Surrogate-model predictions

tetragonal Zr₅Te₄(110) grown on orthorhombic CaAg(111) was studied in surrogate r²SCAN+rVV10, where its work of separation equals 1.03 J/m².
the Ni(001)–Si₃N₄(0001) (α-silicon nitride type) interface was studied in surrogate r²SCAN+rVV10 (remark: this method failed its lab check), where its work of separation equals 2.96 J/m².
Os(0001) on W2B(101) (CuAl2 structure) was studied in surrogate r²SCAN+rVV10 (remark: this method has passed no lab check, and failed one on pairs that react), where its work of separation equals 5.68 J/m².
Within surrogate r²SCAN+rVV10, B2 VTc(111) grown on hexagonal BN(0001) (remark: this method failed a lab check: work of separation) is found to have a work of separation of 0.65 J/m².
Within surrogate r²SCAN+rVV10, TiSi₂(021) [Cmcm] grown on β-Zr₂N₂S(0001) (remark: this method failed a lab check: work of separation) is found to have a work of separation of 1.33 J/m².
tetragonal MoO₂(100) grown on rhombohedral PdCoO₂(0001) was studied in surrogate r²SCAN+rVV10, where its work of separation equals 2.38 J/m².
Within surrogate r²SCAN+rVV10, P4/mmm CoPt(101) on P63/mmc Lu(0001) is found to have a work of separation of 4.26 J/m².
Within surrogate r²SCAN+rVV10, cubic NaBr(110) grown on hexagonal SrCuAs(101̄0) is found to have a work of separation of 0.43 J/m².
Within surrogate r²SCAN+rVV10, Fm-3m KF(100) on Fm-3m Cs2PbCl6(100) is found to have a work of separation of 0.17 J/m².
Within surrogate r²SCAN+rVV10, tetragonal TiAl(001) grown on tetragonal SrGa₄(112) is found to have a work of separation of 3.15 J/m².
trigonal TiSe₂(0001) grown on hexagonal WC(112̄0) was studied in surrogate r²SCAN+rVV10, where its work of separation equals 1.27 J/m².
cubic ScB₁₂(110) grown on rhombohedral ZnTiO₃(101̄4) was studied in surrogate r²SCAN+rVV10 (remark: this method failed a lab check: work of separation), where its work of separation equals 2.69 J/m².
Within surrogate r²SCAN+rVV10, tetragonal Pd₄S(100) grown on tetragonal BaCu₂O₂(100) (remark: this method failed a lab check: work of separation) is found to have a work of separation of 1.79 J/m².
orthorhombic Cr₃C₂(001) grown on orthorhombic CoGe₂(111) was studied in surrogate r²SCAN+rVV10, where its work of separation equals 3.69 J/m².
orthorhombic NiGe(101) grown on Ruddlesden-Popper Ba₂ZrS₄(110) was studied in surrogate r²SCAN+rVV10 (remark: this method failed a lab check: work of separation), where its work of separation equals 1.28 J/m².
Within surrogate r²SCAN+rVV10, fcc Au(110) grown on loellingite FeAs₂(101) (remark: this method failed a lab check: work of separation) is found to have a work of separation of 1.93 J/m².